Machine-learning estimates, not calculations

* Cu2HgSiSe4(010) (Pmn2_1)/LaSeF(10-10) (P6_3/mmc) junction: ML-r2SCAN+rVV10 work of separation W_sep 0.3 J/m2
* SnSe(100) (Pnma)/Sb2TeSe2(0001) (R3m) junction: ML-r2SCAN+rVV10 work of separation W_sep 0.32 J/m2
* V2GaC(0001) (P6_3/mmc)/PtGe(001) (Pnma) junction: ML-r2SCAN+rVV10 work of separation W_sep 3.76 J/m2
* Ta3Al2C(100) (P4_132)/NbSe2(0001) (P6_3/mmc) junction: ML-r2SCAN+rVV10 work of separation W_sep 1.88 J/m2
* Nb(100) (Im-3m)/PdSb2(100) (Pa-3) junction: ML-r2SCAN+rVV10 work of separation W_sep 2.92 J/m2
* TiNiSn(100) (F-43m)/Cu3TaTe4(100) (P-43m) junction: ML-r2SCAN+rVV10 work of separation W_sep 1.84 J/m2
* film of Cu(111) on Ti2N(101): ML-r2SCAN+rVV10 (remark: this method has passed no lab check, and failed one on pairs that react) work of separation W_sep 2.8 J/m2
* P-6m2 WC(11-20) on Pnma Ca2SiO4(010): ML-r2SCAN+rVV10 (remark: this method failed a lab check: work of separation) work of separation W_sep 1.7 J/m2
* In(110) (I4/mmm)/RuO2(101) (P4_2/mnm) junction: ML-r2SCAN+rVV10 work of separation W_sep 1.7 J/m2
* AlTi4N3(0001) (P6_3/mmc)/BN(111)B (F-43m) junction: ML-r2SCAN+rVV10 (remark: this method failed a lab check: work of separation) work of separation W_sep 3.82 J/m2
* SbI3(0001) (R-3)/UO2F2(0001) (R-3m) junction: ML-r2SCAN+rVV10 work of separation W_sep 0.2 J/m2
* YB6(110) (Pm-3m)/NiB(110) (Cmcm) junction: ML-r2SCAN+rVV10 work of separation W_sep 4.04 J/m2
* NdSb(100) (Fm-3m)/Er(10-11) (P6_3/mmc) junction: ML-r2SCAN+rVV10 work of separation W_sep 1.75 J/m2
* LaZn5(0001) (P6/mmm)/RuO2(101) (P4_2/mnm) junction: ML-r2SCAN+rVV10 work of separation W_sep 2.73 J/m2
* Cd(10-11) (P6_3/mmc)/Hf5Te4(110) (I4/m) junction: ML-r2SCAN+rVV10 work of separation W_sep 1.09 J/m2
* Pnma TiSi(210) on P4/nmm InBi(001): ML-r2SCAN+rVV10 work of separation W_sep 0.91 J/m2
* HgF2(100) (Fm-3m)/KN3(112) (I4/mcm) junction: ML-r2SCAN+rVV10 work of separation W_sep 0.74 J/m2
* Pnma NiGe(001) on P-3m1 Sb2Te(0001): ML-r2SCAN+rVV10 work of separation W_sep 0.93 J/m2
* Ru(0001) (P6_3/mmc)/Cr3C2(100) (Pnma) junction: ML-r2SCAN+rVV10 work of separation W_sep 5.36 J/m2
* film of Pd(111) on KCl(001): ML-r2SCAN+rVV10 (remark: this method failed a lab check: a work of adhesion's change between two substrates) work of separation W_sep 0.53 J/m2
* Pt2Ge(10-10) (P-62m)/K(110) (Im-3m) junction: ML-r2SCAN+rVV10 work of separation W_sep 1.39 J/m2
* P-3m1 MgCl2(0001) on Cmcm Al2TiO5(010): ML-r2SCAN+rVV10 work of separation W_sep 0.25 J/m2
* I4/mmm Pa(110) on P-62m TaN(11-20): ML-r2SCAN+rVV10 work of separation W_sep 4.47 J/m2
* VB2(10-11) (P6/mmm)/NiAs(10-10) (P6_3/mmc) junction: ML-r2SCAN+rVV10 work of separation W_sep 1.81 J/m2